ML-r2SCAN with HSE06 band edges predicts that the F-terminated diamond(111)–TaGe2 interface (remark: this method failed a lab check) has a ΦBn of 0.87 eV.
ML-r2SCAN with HSE06 band edges gives the c-BN(110)–Ni3Si interface (remark: this method failed a lab check) a ΦBn of 2.98 eV.
ML-r2SCAN with HSE06 band edges gives YB2 on c-BN(110) (remark: this method failed a lab check) a ΦBn of 2.51 eV.
ML-r2SCAN with HSE06 band edges gives the InAlP2(001)–Pt5Ga3 interface (remark: this method failed a lab check) a ΦBn of 1.18 eV.
ML-r2SCAN with HSE06 band edges predicts that FeAs on AlP(001) (remark: this method failed a lab check) has a ΦBn of 0.73 eV.
ML-r2SCAN with HSE06 band edges predicts that the F-terminated diamond(111)–Ga interface (remark: this method failed a lab check) has a ΦBn of 0.77 eV.
ML-r2SCAN with HSE06 band edges gives the c-BN(001)–YSn3 interface (remark: this method failed a lab check) a ΦBn of 3.46 eV.
ML-r2SCAN with HSE06 band edges predicts that the Ge(110)–Er5Si3 interface (remark: this method failed a lab check; 4f levels left out) has a ΦBn of 0.50 eV.
ML-r2SCAN with HSE06 band edges predicts that the AlGaN2(000-1)–VSn2 interface (remark: this method failed a lab check) has a ΦBn of 2.45 eV.
ML-r2SCAN with HSE06 band edges predicts that the N-terminated diamond(111)–CaBi2 interface (remark: this method failed a lab check) has a ΦBn of 0.64 eV.
ML-r2SCAN with HSE06 band edges gives the AlGaN2(000-1)–YRh interface (remark: this method failed a lab check) a ΦBn of 1.94 eV.
ML-r2SCAN with HSE06 band edges predicts that Ta5Si3 on α-Ga2O3(11-20) (remark: this method failed a lab check) has a ΦBn of 0.44 eV.
ML-r2SCAN with HSE06 band edges gives the GaSb(110)–Ni2B interface (remark: this method failed a lab check) a ΦBn of 0.27 eV.
ML-r2SCAN with HSE06 band edges gives the Ge(100)–ZrRh3 interface (remark: this method failed a lab check) a ΦBn of 0.56 eV.
ML-r2SCAN with HSE06 band edges predicts that the InGaAs2(001)–ErBi interface (remark: this method failed a lab check; 4f levels left out) has a ΦBn of -0.26 eV.
ML-r2SCAN with HSE06 band edges gives the Ge(110)–ScNi2 interface (remark: this method failed a lab check) a ΦBn of 0.43 eV.